KSbO2 (P21/c, #14) by ML-r2SCAN+rVV10 → shear modulus μ 16.6 GPa
CdGeTeSe (P3m1, #156) by ML-r2SCAN+rVV10 → shear modulus μ 15.5 GPa
LuCo3(NdO3)4 (Cc, #9) by ML-r2SCAN+U → shear modulus μ 87 GPa
Co4Ge3Te5 (P21) by ML-r2SCAN+rVV10 → shear modulus μ 79 GPa
Na2FeF5 (C2/c, #15) by ML-r2SCAN+U → shear modulus μ 22.4 GPa
ZnMn3Cr8S16 (R3m, #160) by ML-r2SCAN meta-GGA → shear modulus μ 37.4 GPa
C14H12N2O6Zn (C2/c, #15) by ML-r2SCAN+rVV10 → shear modulus μ 9.3 GPa
dichromium carbide (P-31m, #162) by ML-r2SCAN meta-GGA → shear modulus μ 131 GPa
full-Heusler ScCo2Ge by ML-r2SCAN meta-GGA → shear modulus μ 89 GPa
Y5Co2Pd (I4/mcm, #140) by ML-r2SCAN meta-GGA → shear modulus μ 17.4 GPa
Ti2CuAl (P4/mmm, #123) by ML-r2SCAN meta-GGA → shear modulus μ 62 GPa
Ir3B4 (Pnma, #62) by ML-r2SCAN meta-GGA → shear modulus μ 104 GPa